Approximate values: calculated results with some random noise added.

Method: approximate r²SCAN; property: energy of the lowest-lying structure found with net charge +2 and pair distance 4.5 Å, referenced to the closest pair; structure: F on O's site next to Zr on Y's site in cubic Y2O3 (Ia-3); value: about -0.3 eV.
If you need the (4-/2-) defect level above the top of the valence band for Ca on Hf's site next to Mg on Hf's site in monoclinic HfO2 (P21/c) (remark: the host may rearrange around Ca_Hf–Mg_Hf(-2); Ca_Hf–Mg_Hf(-4) may not be converged), approximate HSE gives about 2.83 eV.
The binding energy E_b (energy cost of separating the pair) for (Ca_Y-V_Y)^4- from Ca_Y^- + V_Y^3- for a complex of Y-site Ca and an Y monovacancy in bixbyite yttrium sesquioxide (remark: Ca_Y–v_Y(-4) may not be converged), according to approximate r²SCAN, is -1.09 eV.
Applied to a complex of O-site S and a Li interstitial in β-gallium sesquioxide (C2/m, no. 12), approximate r²SCAN gives the metastable (3+/4+) defect level above the top of the valence band as -0.17 eV.
The approximate r²SCAN value of the binding energy E_b (energy cost of separating the pair) for (Be_Al-V_N)^2+ from Be_Al^0 + V_N^2+ for a complex of Al-site Be and a N monovacancy in wurtzite aluminium nitride is about 2.75 eV.
Result for Bi in place of As or P at the interface of In0.5Ga0.5As on InP(001) (1.43×10¹⁴ per cm²), approximate HSE level, band offset shift (In0.5Ga0.5As − InP): about -0.01 eV.
For Si on Al's site next to a vacancy of Al in wurtzite AlN (P63mc) (remark: v_Al can rearrange into a lower defect), the approximate PBE0 binding energy E_b (energy cost of separating the pair) for (Si_Al-V_Al)^2- from Si_Al^+ + V_Al^3- is about 2.08 eV.
For the binding energy E_b (energy cost of separating the pair) for neutral defects for a complex of Hf-site Mg and Hf-site Ti in monoclinic hafnium(IV) oxide, the approximate HSE value is -0.1 eV.
If approximate HSE is used for a complex of In-site Mg and In-site Zn in zincblende indium monophosphide, the resulting binding energy E_b (energy cost of separating the pair) for n-type limit, E_F = E_c is -0.22 eV.
Entry for Cu3Au (111) deposited on tantalum monoboride (111) (CrB structure): approximate r2SCAN+rVV10 interfacial work of separation = 3.4 J/m².
Estimated binding energy E_b (energy cost of separating the pair) for (Hf_Ge-Y_Ge)^0 from Hf_Ge^0 + Y_Ge^0 for a complex of Ge-site Hf and Ge-site Y in α-quartz germanium(IV) oxide (P3121, no. 152) (remark: Hf_Ge–Y_Ge(0) is lower with its parts further apart; Y_Ge can rearrange into a lower defect) (approximate PBE0): 0.40 eV.
Next is S substituting for Si in atomic layer 2 of the interface between amorphous Co0.50Si0.50 and Si (site 4, coordinated by 1 Co and 4 Si, sample 2), where approximate r2SCAN (VASP, relaxed, k points: 4) puts the ΔSBH for electrons at -0.6 eV.
For Fm-3m TiC(100) on I4/mmm Pt2Si(100), we find the approximate r2SCAN+rVV10 interfacial work of separation to be about 1.9 J/m².
Approximate r2SCAN+rVV10 with HSE06 band edges | tungsten sulfoselenide/WSSe bilayer | CBO (top layer relative to the bottom layer) | about -0.72 eV
The approximate r²SCAN prediction for the binding energy E_b (energy cost of separating the pair) for (La_Al-Si_Al)^3- from La_Al^0 + Si_Al^3- of a complex of Al-site La and Al-site Si in corundum (aluminum(III) oxide) (remark: some electrons of La_Al–Si_Al(-3) may be the host's own; some electrons of Si_Al(-3) may be the host's own) is 1.0 eV.
